A fitted model's guesses for real and hypothetical materials:

When GaAs0.625P0.375/GaAs0.4375Sb0.5625 on In0.8125Ga0.1875As(001) is calculated with ML-HSE06 with spin–orbit coupling (remark: this method failed a lab check), the valence band lineup (first layer measured from the second layer) is -0.2 eV.

When the Cd0.6875Zn0.3125Se–In0.6875Al0.25Ga0.0625As0.9375P0.0625 heterointerface, pseudomorphic on InP(001) is calculated with ML-HSE06 with spin–orbit coupling (remark: this method failed a lab check), the valence band lineup (first layer measured from the second layer) is -0.7 eV.

We ran ML-HSE06 with spin–orbit coupling on the Ge0.90625Si0.09375–Sn0.0625Ge0.9375 heterointerface, pseudomorphic on Si0.25Ge0.75(001) (remark: this method failed a lab check) and found that its valence band lineup (first layer measured from the second layer) is -0.2 eV.

We ran ML-HSE06 with spin–orbit coupling on Al0.9375Ga0.0625Sb/In0.625Al0.125Ga0.25As0.0625P0.9375 on In0.625Al0.375As(001) (remark: this method failed a lab check) and found that its valence band lineup (first layer measured from the second layer) is 0.7 eV.

When the GaN–In0.0625Al0.625Ga0.3125N heterointerface, pseudomorphic on GaN(10−10) is calculated with ML-HSE06 with spin–orbit coupling (remark: this method failed a lab check), the valence band lineup (first layer measured from the second layer) is 0.3 eV.

When the InAs–In0.5Al0.5As0.625Sb0.375 heterointerface, pseudomorphic on In0.7Al0.3As(001) is calculated with ML-HSE06 with spin–orbit coupling (remark: this method failed a lab check), the valence band lineup (first layer measured from the second layer) is -0.1 eV.

When the AlSb–AlN heterointerface, pseudomorphic on AlN(0001) is calculated with ML-HSE06 with spin–orbit coupling (remark: this method failed a lab check), the valence band lineup (first layer measured from the second layer) is 2.5 eV.

When the Ga0.8125Al0.1875Sb–Al0.9375In0.0625Sb heterointerface, pseudomorphic on GaSb(001) is calculated with ML-HSE06 with spin–orbit coupling (remark: this method failed a lab check), the valence band lineup (first layer measured from the second layer) is 0.3 eV.

When the Ga0.6875In0.3125As–Al0.6875In0.3125As heterointerface, pseudomorphic on In0.5625Ga0.4375As0.8125Sb0.1875(001) is calculated with ML-HSE06 with spin–orbit coupling (remark: this method failed a lab check), the valence band lineup (first layer measured from the second layer) is 0.4 eV.

When GaAs0.25P0.75/AlAs0.4375P0.5625 on Ge(001) is calculated with ML-HSE06 with spin–orbit coupling (remark: this method failed a lab check), the valence band lineup (first layer measured from the second layer) is 0.6 eV.

When In0.375Ga0.625As/In0.25Ga0.75As0.1875P0.8125 on GaAs(001) is calculated with ML-HSE06 with spin–orbit coupling (remark: this method failed a lab check), the valence band lineup (first layer measured from the second layer) is 0.5 eV.

When the Al0.375In0.625As–GaSb0.875As0.125 heterointerface, pseudomorphic on GaSb(001) is calculated with ML-HSE06 with spin–orbit coupling (remark: this method failed a lab check), the valence band lineup (first layer measured from the second layer) is -0.6 eV.

We ran ML-HSE06 with spin–orbit coupling on the Ga0.4375Al0.5625Sb–In0.6875Ga0.3125As0.625Sb0.375 heterointerface, pseudomorphic on GaSb(110) (remark: this method failed a lab check) and found that its valence band lineup (first layer measured from the second layer) is 0.1 eV.

We ran ML-HSE06 with spin–orbit coupling on the GaP0.0625As0.9375–In0.25Al0.75As0.875P0.125 heterointerface, pseudomorphic on GaAs(001) (remark: this method failed a lab check) and found that its valence band lineup (first layer measured from the second layer) is 0.4 eV.

When the Al0.25In0.75As–AlSb0.6875As0.3125 heterointerface, pseudomorphic on InP0.5625Sb0.4375(110) is calculated with ML-HSE06 with spin–orbit coupling (remark: this method failed a lab check), the valence band lineup (first layer measured from the second layer) is -0.2 eV.

We ran ML-HSE06 with spin–orbit coupling on GaAs/Si0.84375Ge0.15625 on GaAs(001) (remark: this method failed a lab check) and found that its valence band lineup (first layer measured from the second layer) is 0.0 eV.